Formula, Functional, Remark, ΔE_form [eV/atom]
melt-quenched amorphous Si0.79Al0.16Ta0.05O1.945, ML-r2SCAN, a learned potential made the glass, -2.93